Estimates from a network trained on simulations for possibly hypothetical materials:

ML-r2SCAN meta-GGA predicts that KRb3H4Se4 [C2] has a hole mass of 4 m_e.
ML-r²SCAN+U predicts that FeSc3O6 [P-1] has a hole mass of 7 m_e.
ML-r2SCAN meta-GGA gives Y4TiO4Se4 [C2/m] a hole mass of 0.7 m_e.
ML-r²SCAN+U gives PbMoO3 [P-1] a hole mass of 1.2 m_e.
ML-r²SCAN+U predicts that Ni2Mn3O8 [Cccm] has a hole mass of 4 m_e.
ML-r2SCAN meta-GGA gives BaY3F11 [P-1] a hole mass of 9 m_e.
ML-r²SCAN+rVV10 gives K2CdCe3S8 [R3m] a hole mass of 2.9 m_e.
ML-r²SCAN+rVV10 predicts that C9H12BrNO3S [P-1] has a hole mass of 9 m_e.
ML-r2SCAN meta-GGA gives Na2La2BiF15 [P1] a hole mass of 18 m_e.
ML-r2SCAN meta-GGA gives K2MgF5 [Cmce] a hole mass of 10 m_e.
ML-HSE06 with spin-orbit coupling where it matters, averaged at 300 K, over all directions gives Na4Ag2SbP [Amm2] a mean hole mass in HSE06 of 0.5 mₑ.
ML-r²SCAN+rVV10 gives Cs8As2Se [C2/m] a hole mass of 2.7 m_e.
ML-r²SCAN+rVV10 gives La9Cd2Cu3Sn3TeSe22 [Pnma] a hole mass of 1.8 m_e.
ML-r²SCAN+U predicts that Y2Cr2O7 [C2/m] has a hole mass of 7 m_e.
ML-r2SCAN meta-GGA predicts that RbAg2PS4 [I-42m] has a hole mass of 0.7 m_e.
ML-r²SCAN+U gives HfTi2Ni9O15 [P-1] a hole mass of 4 m_e.
ML-r²SCAN+rVV10 predicts that Na3LaSc2Se6 [C2/m] has a hole mass of 0.8 m_e.
ML-r²SCAN+rVV10, averaged at 300 K gives Sr9Si4Ge2S6O15 [Aem2] a mean hole mass of 3 mₑ.
ML-r²SCAN+rVV10 predicts that Ba2LaAlTe5 [Cmc21] has a hole mass of 0.9 m_e.
ML-r²SCAN+rVV10 gives Ga2TcF6 [C2/m] a hole mass of 1.5 m_e.
ML-r²SCAN+U+rVV10 gives Cs2MoF6 [Fm-3m] a hole mass of 30 m_e.
ML-r²SCAN+U+rVV10 predicts that CdPbCl6 [P-31c] has a hole mass of 6 m_e.
ML-r²SCAN+U+rVV10 gives MgZn3Cr8F48 [P21/c] a hole mass of 25 m_e.
ML-r2SCAN meta-GGA gives Ba2MgWO6 [C2/m] a hole mass of 2.4 m_e.